amorphous Ta2O5 on monolayer MoS2 by ML-r²SCAN with hybrid band edges (remark: a learned potential made the glass; this method failed a lab check) -> conduction band discontinuity (barrier for electrons) 1.11 eV
WS2 monolayer–a-Si0.9Tm0.1O1.95 interface by ML-r²SCAN with hybrid band edges (remark: a learned potential made the glass; this method failed a lab check; 4f levels left out) -> conduction band discontinuity (barrier for electrons) 2.57 eV
GaN–a-Sr0.8Ga0.2O1.1 interface by ML-r²SCAN with hybrid band edges (remark: a learned potential made the glass; this method failed a lab check) -> conduction band discontinuity (barrier for electrons) 1.20 eV
4H-SiC–a-Dy0.7Ga0.3O1.5 interface by ML-r²SCAN with hybrid band edges (remark: a learned potential made the glass; this method failed a lab check; 4f levels left out) -> conduction band discontinuity (barrier for electrons) -0.18 eV
Si–a-Zr0.6Pr0.4O1.8 interface by ML-r²SCAN with hybrid band edges (remark: a learned potential made the glass; this method failed a lab check; 4f levels left out) -> conduction band discontinuity (barrier for electrons) 1.54 eV
MoS2 monolayer–a-Si0.7Ge0.3O0.74N0.74 interface by ML-r²SCAN with hybrid band edges (remark: a learned potential made the glass; this method failed a lab check) -> conduction band discontinuity (barrier for electrons) 1.82 eV
WS2 monolayer–a-Ti0.8Sc0.2Te1.9 interface by ML-r²SCAN with hybrid band edges (remark: a learned potential made the glass; this method failed a lab check) -> conduction band discontinuity (barrier for electrons) 0.89 eV
amorphous Zr0.9Dy0.1O1.95 on 4H-SiC by ML-r²SCAN with hybrid band edges (remark: a learned potential made the glass; this method failed a lab check; 4f levels left out) -> conduction band discontinuity (barrier for electrons) 0.28 eV
amorphous Hf0.8Ge0.2O2 on 4H-SiC by ML-r²SCAN with hybrid band edges (remark: a learned potential made the glass; this method failed a lab check) -> conduction band discontinuity (barrier for electrons) 0.89 eV
4H-SiC–a-GaPO4 interface by ML-r²SCAN with hybrid band edges (remark: a learned potential made the glass; this method failed a lab check) -> conduction band discontinuity (barrier for electrons) 1.90 eV
amorphous Ge2Sm2O7 on monolayer MoS2 by ML-r²SCAN with hybrid band edges (remark: a learned potential made the glass; this method failed a lab check; 4f levels left out) -> conduction band discontinuity (barrier for electrons) 2.09 eV
MoS2 monolayer–a-Ge3N4 interface by ML-r²SCAN with hybrid band edges (remark: a learned potential made the glass; this method failed a lab check) -> conduction band discontinuity (barrier for electrons) 0.56 eV